Rough figures, taken from calculations and perturbed at random.

Applied to Al on Zr's site next to interstitial H in HfZrO4 (Pc, an ordered alloy), approximate HSE gives the transition level above valence band (0/-2) as about 4.40 eV.
Method: approximate r2SCAN+rVV10; property: work of separation; structure: AlAs(111)A/La2O2S(0001); value: 1.76 J/m².
Property: top of the highest hop in which the guest moves; system: diffusion of the Al_{Ti}-V_{Ti} complex in TiN (remark: The lowest form has the vacancy as far from the guest as the definition allows, so they may repel, and be kept together only by the definition); approximate r²SCAN value: 2.57 eV.
The predicted electron barrier from the first layer into the second for the AlGaSb (Al content 43.75%)/GaSb heterojunction, (001) orientation, at the in-plane lattice constant of InAs, using approximate HSE06 + SOC, is about -0.4 eV.
In the case of Ge replacing Ga or In at the interface of In0.5Ga0.5P grown on GaAs(001) (1.56×10¹⁴/cm²), the energy relative to the main interface site (in place of Ga, in the second atomic layer of GaAs) from approximate r²SCAN is -0.01 eV.
Approximate r2SCAN+rVV10 with HSE06 band edges puts the conduction offset (film less substrate) for the Si2N2O(110)/SiC(110) (F-43m) heterojunction at 3.24 eV.
The approximate r2SCAN+rVV10 number for the unrelaxed work of separation of 1L WS2/Td-MoTe2 is about 0.32 J/m².
With exchange and correlation described by approximate HSE06 + SOC, the shift of the electron barrier for the As impurity occupying Si site 11 in the amorphous Ti0.50Si0.50 contact film on Si (sample 14, neighbouring atoms: 8 Ti and 1 Si) is about 0.02 eV.
According to approximate r²SCAN, the activation energy of diffusion for diffusion of the Re_{Al}-V_{Al} complex in Al (remark: The lowest form has the vacancy as far from the guest as the definition allows, so they may repel, and be kept together only by the definition) equals 3.36 eV.
With exchange and correlation described by approximate r²SCAN, the segregation energy (from the interior of GaP) for O as an interstitial at the interface of GaP on Si(001) (1.69×10¹⁴ per cm²) is about -1.63 eV.
As for ScAl3N4(010) [wurtzite (11-20)]/LaInO3(110), the work of separation with approximate r2SCAN+rVV10 comes out at about 2.13 J/m².
